Estimates from a network trained on simulations for known or invented materials (not first-principles results):

According to ML-r2SCAN+rVV10, quasi-harmonic to first order, Mg19 O40 Sb8 Sm13 in P-6m2, hexagonal has a mean linear thermal expansion at 300 K by r2SCAN of 7.5 10⁻⁶/K.

At the ML-r2SCAN, quasi-harmonic to first order level, beryllium orthosilicate in I-4, tetragonal shows a mean linear thermal expansion at 300 K by r2SCAN of 4.1 10⁻⁶/K.

At the ML-r²SCAN level, AlCu7Te5AsS4 in I-42m shows a mean linear thermal expansion at 300 K of 10.0 ppm/K.

According to ML-r²SCAN, scandium oxide fluoride in P4/nmm, tetragonal has a mean linear thermal expansion at 300 K of 13.4 ppm/K.

According to ML-r2SCAN, quasi-harmonic to first order, Cu3Au-type Ni3In has a mean linear thermal expansion at 300 K by r2SCAN of 13.4 10⁻⁶/K.

At the ML-r²SCAN level, O5 Pr2 Si1 in P21/c, monoclinic shows a mean linear thermal expansion at 300 K of 7.1 ppm/K.

According to ML-r2SCAN, quasi-harmonic to first order, Ba1 Mo3 O8 in P21/m, monoclinic has a mean linear thermal expansion at 300 K by r2SCAN of 6.3 10⁻⁶/K.

At the ML-r2SCAN, quasi-harmonic to first order level, SrF2 in Fm-3m shows a mean linear thermal expansion at 300 K by r2SCAN of 17.8 10⁻⁶/K.